formula, space group, system, theory, remark, result
β-In0.25Ga1.75O3/β-Al0.5In0.5GaO3 on β-Al0.25In0.25Ga1.5O3(010), -, -, an ML model of a dielectric-dependent hybrid + SOC, this method failed a lab check, Ec(β-Al₀.₅In₀.₅GaO₃) - Ec(β-In₀.₂₅Ga₁.₇₅O₃) 0.14 eV
TiSi₂(010) (Fddd) grown on InN(11-20) (P6₃mc), -, -, ML-r2SCAN+rVV10, this method failed a lab check, separation work 2.47 J/m2
Li3Pt3As2, Cmcm, (110) surface, ML-r2SCAN, -, work function φ 3.63 eV
"β-(Al₀.₆₂₅Ga₀.₃₇₅)₂O₃/β-(In₀.₁₂₅Ga₀.₈₇₅)₂O₃ heterojunction, strained to β-Al₀.₇₅Ga₁.₂₅O₃ (−201)", -, -, an ML model of a dielectric-dependent hybrid + SOC, this method failed a lab check, Ec(β-In₀.₂₅Ga₁.₇₅O₃) - Ec(β-Al₁.₂₅Ga₀.₇₅O₃) -1.18 eV
Pd₃B(010) (Pnma) grown on NbFeSb(110) (F-43m), -, -, ML-r2SCAN+rVV10, this method failed a lab check, separation work 3.21 J/m2
BeS(110) (F-43m) grown on LuTaO₄(010) (P2/c), -, -, ML-r2SCAN+rVV10, this method failed a lab check, separation work 0.70 J/m2
"GaAsSb (31.25% Sb)/SiGe (6.25% Ge) heterojunction, strained to Ge (001)", -, -, ML-HSE06 + SOC, this method failed a lab check, Ev(GaAs₀.₆₈₇₅Sb₀.₃₁₂₅) - Ev(Si₀.₉₃₇₅Ge₀.₀₆₂₅) 0.44 eV
Hf2P2H, C2/m, -, ML-r2SCAN, -, modulus of elasticity in shear 83 GPa